Estimates, from a fitted model

For each compound: ML-estimated mean atomic volume [Å³]; ML-estimated shear modulus μ [GPa]; ML-estimated formation energy [eV/atom]; ML-estimated bulk modulus [GPa]
K₂SrV₂CoO₈: 14.8, 27.0, -2.5, 59
CrIn₂H₂Te₂O₁₁ [C2/c]: 11.1, 55, -1.5, 112
CdTe₅O₈: 15.9, 27.2, -1.1, 46.7
La2ScPO6: 13.6, 55, -3.6, 127
NaH6C3BrN2: 12.0, 8.0, -0.28, 13.2
NaTl₃Mo₂O₈: 17.8, 14.3, -1.7, 32.6
TlPrP₂: 25, 33.0, -0.8, 68
RbLuHfZr₂Se₈: 29, 17.2, -1.6, 27.6
Hg₄O₄I₂SBr₂: 25, 10.5, -0.69, 26.2
Li₀.₇₅Na₀.₂₅Ge₂N₃: 11.6, 82, -0.46, 131
Rb5AuI2O2: 32, 9.3, -1.4, 20.0
GaH5C7Cl2O2 [P-1]: 13.3, 6.0, -0.35, 11.4
NaZnSnPd: 18.0, 26.0, -0.44, 71
TiMnSi2: 13.2, 108, -0.59, 157
BaHoAuSe3: 26, 25.5, -1.7, 49.9
Sc2Tb3O7: 12.9, 84, -3.9, 169